Estimates for ideal, clean interfaces

At the ML-predicted r²SCAN+rVV10 level, an Ac2O3(0001) (P-3m1)/Ca2Pt3O8(0001) (R-3m) junction shows a W_sep of 1.72 J/m².
According to ML-predicted r²SCAN+rVV10, a ZrGe(010) (Pnma)/InTe(100) (Fm-3m) junction has a W_sep of 1.37 J/m².
According to ML-predicted r²SCAN+rVV10, P4/mmm FeNi(001) on Pmc21 AlInN2(100) [wurtzite (11-20)] (remark: this method failed a lab check: work of separation) has a W_sep of 3.04 J/m².
According to ML-predicted r²SCAN+rVV10, a MgB2(10-11) (P6/mmm)/ScPtSb(110) (F-43m) junction (remark: this method failed a lab check: work of separation) has a W_sep of 1.97 J/m².
At the ML-predicted r²SCAN+rVV10 level, a Cu2GeTe3(101) (Imm2)/Ge(111) (Fd-3m) junction (remark: this method failed a lab check: work of separation) shows a W_sep of 1.73 J/m².
At the ML-predicted r²SCAN+rVV10 level, an YP(100) (Fm-3m)/CdTe(100) (F-43m) junction (remark: this method failed a lab check: work of separation) shows a W_sep of 0.62 J/m².
At the ML-predicted r²SCAN+rVV10 level, a Rb2Se3(110) (Cmc2_1)/Zn2V2O7(110) (C2/m) junction shows a W_sep of 0.64 J/m².
According to ML-predicted r²SCAN+rVV10, a PtSb(10-11) (P6_3/mmc)/PtSn(10-11) (P6_3/mmc) junction has a W_sep of 2.74 J/m².
At the ML-predicted r²SCAN+rVV10 level, a Sr2Ta2O7(010) (Cmcm)/Sb2Se3(100) (Pnma) junction shows a W_sep of 0.25 J/m².
At the ML-predicted r²SCAN+rVV10 level, Ag(001) on TiSi-ended Ti5Si3(10−11) (Mn5Si3 structure) (remark: this method has passed no lab check, and failed one on pairs that react) shows a W_sep of 2.3 J/m².
At the ML-predicted r²SCAN+rVV10 level, a CrB4(101) (Pnnm)/BaAgP(10-10) (P6_3/mmc) junction (remark: this method failed a lab check: work of separation) shows a W_sep of 0.95 J/m².
According to ML-predicted r²SCAN+rVV10, a Ti8C5(01-12) (R-3m)/LaPd3(100) (Pm-3m) junction has a W_sep of 3.97 J/m².
At the ML-predicted r²SCAN+rVV10 level, I-4 Ti3Ge(110) on Pnma Ni2Si(001) shows a W_sep of 3.9 J/m².
According to ML-predicted r²SCAN+rVV10, a Co2MnGa(110) (Fm-3m)/Fe(100) (Im-3m) junction has a W_sep of 4.64 J/m².
According to ML-predicted r²SCAN+rVV10, a W5Si3(101) (I4/mcm)/Nb6C5(11-1) (C2/m) junction has a W_sep of 4.96 J/m².
According to ML-predicted r²SCAN+rVV10, Pnma Pt2Ge3(100) on P213 CoSi(110) has a W_sep of 3.19 J/m².
According to ML-predicted r²SCAN+rVV10, C2/c Cu6Sn5(001) on R-3m Sb(01-15) has a W_sep of 1.01 J/m².
At the ML-predicted r²SCAN+rVV10 level, I4/mmm TiAl3(101) on Fm-3m Pt(111) shows a W_sep of 5.1 J/m².
According to ML-predicted r²SCAN+rVV10, P4/mbm Ta3B2(110) on I4/mcm Hf2Si(101) has a W_sep of 4.65 J/m².
According to ML-predicted r²SCAN+rVV10, a CuAlS2(101) (I-42d)/ScF3(110) (Pm-3m) junction has a W_sep of 1.14 J/m².
According to ML-predicted r²SCAN+rVV10, an Ir(111) (Fm-3m)/V2C(110) (Pbcn) junction has a W_sep of 6.02 J/m².
According to ML-predicted r²SCAN+rVV10, P63/mmc Mg(10-10) on Cmcm Hf3AlN(001) has a W_sep of 2.24 J/m².
According to ML-predicted r²SCAN+rVV10, P63/mmc LaSeF(10-10) on R-3c Al2O3(0001) has a W_sep of 1.06 J/m².
According to ML-predicted r²SCAN+rVV10, a ZrIr3(111) (Pm-3m)/Zr2Si(001) (I4/mcm) junction has a W_sep of 4.72 J/m².
According to ML-predicted r²SCAN+rVV10, a Ba5Nb4O15(0001) (P-3m1)/Cu2O(111) (Pn-3m) junction has a W_sep of 1.2 J/m².
At the ML-predicted r²SCAN+rVV10 level, a NaCl(100) (Fm-3m)/LiC(101) (Immm) junction shows a W_sep of 0.42 J/m².
According to ML-predicted r²SCAN+rVV10, Rh(111) on top of HfC(110) (remark: this method has passed no lab check, and failed one on pairs that react) has a W_sep of 5.12 J/m².
At the ML-predicted r²SCAN+rVV10 level, P42/mnm V8N(100) on R-3m KYS2(10-14) (remark: this method failed a lab check: work of separation) shows a W_sep of 1.66 J/m².
According to ML-predicted r²SCAN+rVV10, a Ti(10-10) (P6_3/mmc)/Cr2AlC(0001) (P6_3/mmc) junction has a W_sep of 5.1 J/m².
At the ML-predicted r²SCAN+rVV10 level, a ScSb(100) (Fm-3m)/Si3Ge(110) (P-4m2) [diamond structure (100)] junction (remark: this method failed a lab check: work of separation) shows a W_sep of 1.09 J/m².
According to ML-predicted r²SCAN+rVV10, a Rb2HgO2(101) (I4/mmm)/AlP(100) (F-43m) junction has a W_sep of 1.07 J/m².
At the ML-predicted r²SCAN+rVV10 level, Pm-3m ZrIr3(100) on R-3m CdCl2(0001) (remark: this method failed a lab check: work of separation) shows a W_sep of 0.51 J/m².